Predictions of a model fitted to DFT for known or invented materials

With an ML model of a dielectric-dependent hybrid + spin-orbit coupling, we obtain for the PbHfO3/AgSbO3 interface grown on LaGaO3(001) (remark: this method failed a lab check) a VBM of PbHfO3 relative to AgSbO3 of 0.30 eV.

With an ML model of a dielectric-dependent hybrid + spin-orbit coupling, we obtain for the KTaO3/PbTi0.75Sn0.25O3 interface grown on BaTiO3(001) (remark: this method failed a lab check) a VBM of KTaO3 relative to PbSn0.25Ti0.75O3 of -1.01 eV.

With an ML model of a dielectric-dependent hybrid + spin-orbit coupling, we obtain for the β-Al0.25In0.25Ga1.5O3/β-Al0.75In0.5Ga0.75O3 interface grown on β-Al0.5In0.25Ga1.25O3(001) (remark: this method failed a lab check) a VBM of β-Al0.25In0.25Ga1.5O3 relative to β-Al0.75In0.5Ga0.75O3 of -0.07 eV.

With an ML model of a dielectric-dependent hybrid + spin-orbit coupling, we obtain for the PbHf0.75Zr0.25O3/PbHf0.25Zr0.75O3 interface grown on Ba0.5Ca0.5HfO3(001) (remark: this method failed a lab check) a VBM of PbZr0.25Hf0.75O3 relative to PbZr0.75Hf0.25O3 of 0.00 eV.

With an ML model of a dielectric-dependent hybrid + spin-orbit coupling, we obtain for the BaSnO3/Pb0.5Ca0.5HfO3 interface grown on GdScO3(001) (remark: this method failed a lab check) a VBM of BaSnO3 relative to Ca0.5Pb0.5HfO3 of -1.81 eV.

With an ML model of a dielectric-dependent hybrid + spin-orbit coupling, we obtain for the NaSb0.75Ta0.25O3/NaNbO3 interface grown on KTaO3(001) (remark: this method failed a lab check) a VBM of NaTa0.25Sb0.75O3 relative to NaNbO3 of -0.52 eV.

Calculations on the β-AlGaO3/β-Al0.5In0.25Ga1.25O3 interface grown on β-In0.25Ga1.75O3(−201) with an ML model of a dielectric-dependent hybrid + spin-orbit coupling (remark: this method failed a lab check) yield a VBM of β-AlGaO3 relative to β-Al0.5In0.25Ga1.25O3 of -0.26 eV.

With an ML model of a dielectric-dependent hybrid + spin-orbit coupling, we obtain for the β-Al0.75In0.5Ga0.75O3/β-In0.5Al1.5O3 interface grown on β-In0.25Ga1.75O3(010) (remark: this method failed a lab check) a VBM of β-Al0.75In0.5Ga0.75O3 relative to β-Al1.5In0.5O3 of 0.24 eV.